Estimated by a model fitted to DFT

{"compound": "tetragonal CdZnTe2(001) [zincblende (100)]/tetragonal Bi2OS2(001) stack", "method": "ML-r2SCAN+rVV10", "W_sep [J/m2]": 0.35}
{"compound": "D03 Fe3Si(110)/hexagonal Zr5Ge3(10-10) stack", "method": "ML-r2SCAN+rVV10", "W_sep [J/m2]": 3.61}
{"compound": "P63/mmc Co(0001) on I41/amd Sn(110)", "method": "ML-r2SCAN+rVV10", "W_sep [J/m2]": 2.43}
{"compound": "cubic GaP(100)/cubic BP(110) stack", "method": "ML-r2SCAN+rVV10", "W_sep [J/m2]": 1.59}
{"compound": "rhombohedral perovskite PrAlO3(01-12)/cubic Si(100) stack", "method": "ML-r2SCAN+rVV10", "W_sep [J/m2]": 2.16}
{"compound": "hexagonal CdSe(11-20)/rhombohedral KPrO2(10-14) stack", "method": "ML-r2SCAN+rVV10", "W_sep [J/m2]": 0.56}
{"compound": "Fm-3m VN(100) on C2/c Ba2ZnO3(001)", "method": "ML-r2SCAN+rVV10", "remark": "this method failed a lab check: work of separation", "W_sep [J/m2]": 1.26}
{"compound": "cubic LaPd3(111)/bcc Cs(110) stack", "method": "ML-r2SCAN+rVV10", "W_sep [J/m2]": 0.84}
{"compound": "α-Co2Si(100)/A15 W(100) stack", "method": "ML-r2SCAN+rVV10", "W_sep [J/m2]": 6.01}
{"compound": "I4/mcm Zr2Si(001) on I41/a HfGeO4(001)", "method": "ML-r2SCAN+rVV10", "remark": "this method failed a lab check: work of separation", "W_sep [J/m2]": 3.23}
{"compound": "P4/nmm PaAs2(001) on Pm-3m TaIr3(111)", "method": "ML-r2SCAN+rVV10", "W_sep [J/m2]": 3.01}
{"compound": "P63/mmc Mo2GaC(0001) on P4/nmm CuMnAs(001)", "method": "ML-r2SCAN+rVV10", "W_sep [J/m2]": 4.41}
{"compound": "body-centered cubic Ta(110)/orthorhombic V2B3(111) stack", "method": "ML-r2SCAN+rVV10", "W_sep [J/m2]": 4.89}
{"compound": "Co2Si-type Ni2Ge(001)/tetragonal NbPd3(001) stack", "method": "ML-r2SCAN+rVV10", "W_sep [J/m2]": 4.33}
{"compound": "tetragonal NbP(101)/orthorhombic NiSi(111) stack", "method": "ML-r2SCAN+rVV10", "W_sep [J/m2]": 3.74}
{"compound": "hexagonal Mn5Ge3(10-10)/CsCl-type YAg(100) stack", "method": "ML-r2SCAN+rVV10", "W_sep [J/m2]": 2.81}
{"compound": "tetragonal CuAu(001)/Mn5Si3-type Ti5Si3(10-10) stack", "method": "ML-r2SCAN+rVV10", "W_sep [J/m2]": 4.06}
{"compound": "P2/c InTaO4(010) on P212121 ZnO2H2(101)", "method": "ML-r2SCAN+rVV10", "W_sep [J/m2]": 0.98}
{"compound": "Pm-3m HoMg(110) on P63/mmc Tm(10-10)", "method": "ML-r2SCAN+rVV10", "W_sep [J/m2]": 2.03}
{"compound": "orthorhombic perovskite-type SrHfO3(001) covered by Os(0001)", "method": "ML-r2SCAN+rVV10", "remark": "this method failed a lab check: a work of adhesion's change between two substrates", "W_sep [J/m2]": 1.47}
{"compound": "α-V3S(110)/orthorhombic SrCaGe(100) stack", "method": "ML-r2SCAN+rVV10", "remark": "this method failed a lab check: work of separation", "W_sep [J/m2]": 1.18}
{"compound": "cubic Fe3O4(100)/rhombohedral PdCoO2(01-12) stack", "method": "ML-r2SCAN+rVV10", "W_sep [J/m2]": 2.22}
{"compound": "cubic Laves phase LuIr2(110)/CsCl-type ErMg(110) stack", "method": "ML-r2SCAN+rVV10", "W_sep [J/m2]": 3.97}
{"compound": "Cmce CoGe2(111) on F-43m ZrCoBi(110)", "method": "ML-r2SCAN+rVV10", "remark": "this method failed a lab check: work of separation", "W_sep [J/m2]": 2.06}
{"compound": "hexagonal close-packed Lu(0001)/α-Ga(111) stack", "method": "ML-r2SCAN+rVV10", "W_sep [J/m2]": 2.93}
{"compound": "tetragonal LaCuOSe(102)/tetragonal MnO2(100) stack", "method": "ML-r2SCAN+rVV10", "W_sep [J/m2]": 0.98}
{"compound": "hexagonal MoS2(0001)/monoclinic SrGa4O7(001) stack", "method": "ML-r2SCAN+rVV10", "W_sep [J/m2]": 0.3}
{"compound": "sinoite-type Si2N2O(010) covered by La(111)", "method": "ML-r2SCAN+rVV10", "remark": "this method failed its lab check", "W_sep [J/m2]": 2.61}
{"compound": "cubic OsSi(100)/cubic PbS(100) stack", "method": "ML-r2SCAN+rVV10", "W_sep [J/m2]": 1.73}
{"compound": "rhombohedral AlF3(01-12)/cubic Rb2O(110) stack", "method": "ML-r2SCAN+rVV10", "W_sep [J/m2]": 0.51}
{"compound": "CaF2-type NiSi2(110)/tetragonal NbAs(103) stack", "method": "ML-r2SCAN+rVV10", "W_sep [J/m2]": 1.74}
{"compound": "Fm-3m HfN(100) on R-3m Bi2Te3(0001)", "method": "ML-r2SCAN+rVV10", "remark": "this method failed a lab check: work of separation", "W_sep [J/m2]": 1.03}